A machine-learned model estimated all of the following values to approximate the stated functional; they are not calculations or measurements. Some random noise has been added.

For a pair of adjacent defects in Ge (Fd-3m) comprising Ni at an interstitial site and the Ti interstitial, ML-predicted HSE06 gives the binding energy (energy released when two neutral defects form a neutral pair) as 1.0 eV.
Within the ML-predicted HSE06 approximation, the pair binding energy (energy of the isolated neutral defects minus that of the neutral pair) for a substitutional Ni atom paired with a substitutional Au atom at nearest-neighbour distance in Ge (Fd-3m) takes the value about 0.4 eV.
For a vacancy whose nearest neighbours include three Zn and one Ge in silicon, the ML-predicted HSE06 vacancy-dopant cluster binding energy (amount by which the neutral cluster lies below all its isolated neutral parts) is about 5.7 eV.
Entry for the 1NN complex of a single Ga atom replacing Ge with Co at a site normally held by Ge in germanium: ML-predicted HSE06 neutral complex binding energy = about -0.2 eV.
Estimated attachment energy (one extra neutral interstitial joining a neutral cluster, positive if bound) for interstitial Hf bound to a complex of one vacancy and three P on adjoining lattice sites in silicon (ML-predicted HSE06): 3.0 eV.
Using ML-predicted HSE06, we find that the pair binding energy for a single vanadium atom replacing Ge adjacent to a single Y atom replacing Si in SiGe (F-43m) (remark: all defects neutral) is 2.9 eV.
Checked the ML-predicted HSE06 binding energy (neutral pair relative to its separate neutral parts, positive if bound) for a single Pt interstitial and the La_Ge substitutional defect on neighbouring sites in SiGe, ordered as zinc blende (the real alloy is random) and got 2.5 eV.
Entry for one N atom in an interstitial position held at a vacant site bordered by two N in substitutional positions in Si (Fd-3m) (remark: all defects neutral): ML-predicted HSE06 interstitial trapping energy = 3.3 eV.
Result for Al substituting for Si next to a substitutional Ga atom in Si, ML-predicted HSE06 level, pair binding energy (energy of the isolated neutral defects minus that of the neutral pair): 0.3 eV.
The ML-predicted HSE06 value of the association energy (energy released on pairing, with all species neutral) for substitutional Se and the Br-on-Ge substitution side by side in germanium is 1.8 eV.
With exchange and correlation described by ML-predicted HSE06, the attachment energy (one extra neutral interstitial joining a neutral cluster, positive if bound) for the defect in Ge made by adding a single Cr interstitial to a vacancy decorated with two In on adjacent substitutional sites is 2.06 eV.
At the ML-predicted HSE06 level, the neutral binding energy (referenced to the two isolated neutral defects, positive if pairing is favoured) for Nb at an interstitial site and interstitial Ta in adjacent positions in the germanium lattice is 1.9 eV.
Modelling the In-on-Si substitution as a nearest neighbour of Pt on a host lattice site in silicon with ML-predicted HSE06, one finds that the association energy (energy released on pairing, with all species neutral) is 0.9 eV.
With the ML-predicted HSE06 functional, the neutral-pair binding energy (positive when the pair is more stable than its separate neutral parts) for one Zr atom in place of a host Ge atom directly beside Bi occupying one Ge site in SiGe, ordered as zinc blende (the real alloy is random) works out to about 1.2 eV.
Question: For SiGe (F-43m) containing the Co interstitial and Na on the Ge sublattice as nearest neighbours (remark: all defects neutral), what is the pair binding energy in ML-predicted HSE06? Answer: about 2.5 eV.
Entry for the first-neighbour pair formed by one Au atom in an interstitial position and F on a host lattice site in silicon (remark: all defects neutral): ML-predicted HSE06 defect-pair binding energy = about 3.27 eV.
